# Neural-network predictions for known or invented materials (not simulated directly)

Task: estimate the ML-r2SCAN+rVV10 result for AgSSe$_{3}$Zr$_{2}$ (space group R$\bar{3}$m).
Answer: smallest principal Drude plasma energy ħω_p 1.80 eV

Q: What does ML-DFT (r2SCAN) give for Al$_{5}$Au$_{5}$La$_{2}$ (space group Pmmm)?
A: The smallest principal Drude plasma energy ħω_p is 4.59 eV.

Task: estimate the ML-DFT (r2SCAN) result for Al$_{2}$BaRu$_{10}$ (space group Fmmm).
Answer: smallest principal Drude plasma energy ħω_p 2.28 eV

Q: What does ML-DFT (r2SCAN) give for Ag$_{3}$Ca$_{3}$CuPt$_{2}$ (space group P$\bar{6}$2m)?
A: The smallest principal Drude plasma energy ħω_p is 4.35 eV.

Q: What does ML-DFT (r2SCAN) give for AgGa$_{2}$La$_{5}$Sn$_{3}$Zn (space group P$\bar{6}$)?
A: The smallest principal Drude plasma energy ħω_p is 1.26 eV.

Q: What does ML-DFT (r2SCAN) give for EuCu2P2 (space group I4/mmm, #139)?
A: The smallest principal Drude plasma energy ħω_p is 2.57 eV.

Task: estimate the ML-DFT (r2SCAN) result for Co$_{2}$La$_{3}$Mg (space group P4/mmm).
Answer: smallest principal Drude plasma energy ħω_p 2.86 eV

Task: estimate the ML-DFT (r2SCAN) result for PdPt$_{2}$Sn$_{6}$ (space group Cmmm).
Answer: smallest principal Drude plasma energy ħω_p 4.39 eV

Q: What does ML-DFT (r2SCAN) give for AgGa$_{2}$In$_{6}$ (space group C2/m)?
A: The smallest principal Drude plasma energy ħω_p is 6.53 eV.

Task: estimate the ML-DFT (r2SCAN) result for CuGa$_{5}$LaZn (space group P4/mmm).
Answer: smallest principal Drude plasma energy ħω_p 4.44 eV

Task: estimate the ML-DFT (r2SCAN) result for NbPd$_{5}$Tm$_{2}$Zn$_{10}$ (space group P4/mmm).
Answer: smallest principal Drude plasma energy ħω_p 2.69 eV

Task: estimate the ML-DFT (r2SCAN) result for Ca$_{3}$Pd$_{4}$Y (space group P4/mmm).
Answer: smallest principal Drude plasma energy ħω_p 4.58 eV

Q: What does ML-DFT (r2SCAN) give for MnRh$_{6}$Sc (space group P4/mmm)?
A: The smallest principal Drude plasma energy ħω_p is 3.88 eV.

Q: What does ML-DFT (r2SCAN) give for Co$_{4}$Mo$_{2}$Nb$_{3}$ (space group P$\bar{3}$m1)?
A: The smallest principal Drude plasma energy ħω_p is 2.59 eV.

Task: estimate the ML-DFT (r2SCAN) result for AgPdSr (space group Imma).
Answer: smallest principal Drude plasma energy ħω_p 3.69 eV

Q: What does ML-DFT (r2SCAN) give for AlCrFe (space group P$\bar{4}$2$_{1}$m)?
A: The smallest principal Drude plasma energy ħω_p is 1.52 eV.

Task: estimate the ML-DFT (r2SCAN) result for AuNiPdSc (space group I$\bar{4}$m2).
Answer: smallest principal Drude plasma energy ħω_p 3.95 eV

Q: What does ML-DFT (r2SCAN) give for Ga$_{4}$Mg$_{5}$Si (space group P4/mmm)?
A: The smallest principal Drude plasma energy ħω_p is 8.06 eV.

Task: estimate the ML-DFT (r2SCAN) result for Co$_{2}$Nb$_{3}$Ti$_{6}$VW$_{3}$ (space group I$\bar{4}$2m).
Answer: smallest principal Drude plasma energy ħω_p 2.36 eV

Task: estimate the ML-DFT (r2SCAN) result for AlC$_{2}$STa$_{4}$ (space group P$\bar{6}$m2).
Answer: smallest principal Drude plasma energy ħω_p 2.55 eV

Task: estimate the ML-DFT (r2SCAN) result for Mo$_{6}$NbW$_{5}$ (space group Immm).
Answer: smallest principal Drude plasma energy ħω_p 6.99 eV

Task: estimate the ML-r2SCAN+rVV10 result for AsSe$_{4}$Th$_{5}$ (space group Immm).
Answer: smallest principal Drude plasma energy ħω_p 5.03 eV

Q: What does ML-DFT (r2SCAN) give for Al$_{2}$Cu$_{2}$YZn (space group P$\bar{3}$m1)?
A: The smallest principal Drude plasma energy ħω_p is 4.78 eV.

Q: What does ML-DFT (r2SCAN) give for Bi$_{2}$CNSc$_{6}$ (space group P4/mmm)?
A: The smallest principal Drude plasma energy ħω_p is 3.25 eV.